ZrTiF6 (space group C2/m) | ML-r2SCAN+U and HSE06 | static εr: 5.8
tetragonal CuGaS2(101) on orthorhombic K2PtS2(011) | ML-r2SCAN+rVV10 (remark: this method failed a lab check) | interface separation energy: 0.5 J m⁻²
ordered Ca0.5Sr0.5Mg7O8 (space group #47), at T = 300 K | ML-r²SCAN | isotope-pure lattice thermal conductivity (LTC): 7 W m⁻¹ K⁻¹
rhombohedral KNdS2(0001)/orthorhombic MgB7(011) stack | ML-r2SCAN+rVV10 with HSE06 band edges (remark: 4f levels left out) | valence band offset Ev(KNdS2) − Ev(MgB7): 0.4 eV
Re10Si6C (space group #162), (11-22)-oriented surface | ML-r²SCAN | specific surface energy: 2.4 J m⁻²
cubic SrTe(100)/tetragonal Na2HgO2(001) stack | ML-r2SCAN+rVV10 with HSE06 band edges | valence band offset Ev(SrTe) − Ev(Na2HgO2): 1.6 eV
Ag2Pd2Pt3S11 (space group #161) | ML-r2SCAN+rVV10 | predicted band gap: 0.2 eV
YV2Si2 (space group #139), (103)-oriented surface | ML-r²SCAN | vacuum work function: 3.9 eV
Na2SiO2(OH)2·4H2O (space group #2), europium atom occupying a sodium lattice site, under the most favorable growth conditions for the defect | ML-r2SCAN+rVV10 with HSE06 band edges (remark: further charges may be stable) | formation energy for EF in the middle of the band gap: 1.9 eV
amorphous Se0.91Si0.09 | ML-r2SCAN+D3 (remark: a learned potential made the glass) | predicted bandgap energy with band tails omitted: 1.7 eV
AcSc15Te16 (space group #164) | ML-r2SCAN+rVV10 | E_form: -1.4 eV per atom
Nd2MgIrO6 (space group #14) | ML-r2SCAN and HSE06 | high-frequency dielectric constant ε∞: 4.9
Fd-3m MgAl2O4(100) on P4/nmm LaCuOSe(100), fit 2 | ML-r2SCAN+rVV10 with HSE06 band edges | valence band offset Ev(MgAl2O4) − Ev(LaCuOSe): -3.6 eV
Rb2CrSe2 (space group #72) | ML-r2SCAN+rVV10 | shear modulus G: 9 GPa
LiCu3Al4Te8 (space group #81), manganese atom occupying a copper lattice site | ML-HSE06 (remark: further charges may be stable) | trap level Et − Ev (0/+): 1.8 eV
K3BSe3 (space group C2/c), (201) surface | ML-r2SCAN+rVV10 | VBM depth below vacuum: 4.0 eV
amorphous Si0.65Y0.27K0.08O1.75 | ML-r2SCAN+rVV10 (remark: a learned potential made the glass) | mass density: 3.1 g/cm³
MnAl4 (space group #74) | ML-r²SCAN | predicted band gap: 0.0 eV
Cu2AgBiF7 (space group #12) | ML-HSE06 | predicted band gap: 0.0 eV
solid solution of fluorine in nickel at a temperature of 650 K | ML-r²SCAN | Gibbs free energy of grain boundary segregation: -1.4 eV
Sn2V2O7 (space group P21/c) | ML-r2SCAN+U | E_form: -2.1 eV per atom
V14HgPd7Au7 (space group #67) | ML-r²SCAN | plasma frequency: 2.8 eV
Th2Sc3 (space group #83), (210)-oriented surface | ML-r²SCAN | vacuum work function: 3.4 eV
CaPb3 on CdS(000-1) | ML-r²SCAN | specific interface energy γi: -1.0 J m⁻²
tetragonal AlInP2(112) [zincblende (110)]/orthorhombic YScO3(001) stack | ML-r2SCAN+rVV10 with HSE06 band edges | valence band offset Ev(AlInP2) − Ev(YScO3): 2.2 eV
K2ThBr4Cl2 (space group #12) | ML-r2SCAN+rVV10 | hole effective mass: 2.1 m₀
CaMg3Te4Se (space group #6) | ML-r2SCAN+rVV10 | bulk modulus K: 33 GPa
MoOsB4 (space group #187), molybdenum interstitial migration, path: the easiest | ML-r2SCAN on a learned potential's paths | migration barrier Em: 1.3 eV
amorphous Zr60Ta27Cu13 oxide | ML-r2SCAN+rVV10 (remark: a learned potential made the glass) | mass density: 6.4 g/cm³
Ce(001) on SiO2(111) (α-cristobalite structure) | ML-r2SCAN+rVV10 with HSE06 band edges | electron barrier height: 3.2 eV
GaSb/InAs1−xSbx (x = 0.25) heterojunction on a (001) InAs substrate | ML-HSE06 + SOC (remark: this method failed a lab check) | conduction band offset Ec(InAs0.75Sb0.25) − Ec(GaSb): -0.9 eV
amorphous Se0.7Ge0.23Sb0.07 | ML-r2SCAN+D3 (remark: a learned potential made the glass) | predicted bandgap energy with band tails omitted: 1.7 eV